{"compound": "Zr2Cu on GaN(10-10)", "method": "ML-r2SCAN with HSE06 band edges", "remark": "this method failed a lab check", "electron barrier [eV]": 0.69}
{"compound": "EuSi2 in contact with Ga2AsSb(110)", "method": "ML-r2SCAN with HSE06 band edges", "remark": "this method failed a lab check", "electron barrier [eV]": 0.13}
{"compound": "ZrOs on InP(001)", "method": "ML-r2SCAN with HSE06 band edges", "remark": "this method failed a lab check", "electron barrier [eV]": 0.25}
{"compound": "Pd3Sn on 4H-SiC(0001)", "method": "ML-r2SCAN with HSE06 band edges", "remark": "this method failed a lab check", "electron barrier [eV]": 1.51}
{"compound": "ScNi2Ga in contact with Si(110), with interfacial Y", "method": "ML-r2SCAN with HSE06 band edges", "remark": "this method failed a lab check", "electron barrier [eV]": 0.31}
{"compound": "MgIr2 in contact with AlGaSb2(001)", "method": "ML-r2SCAN with HSE06 band edges", "remark": "this method failed a lab check", "electron barrier [eV]": 0.44}
{"compound": "Mo2N on α-Ga2O3(0001)", "method": "ML-r2SCAN with HSE06 band edges", "remark": "this method failed a lab check", "electron barrier [eV]": 0.89}
{"compound": "Mo3P in contact with AlN(0001)", "method": "ML-r2SCAN with HSE06 band edges", "remark": "this method failed a lab check", "electron barrier [eV]": 2.27}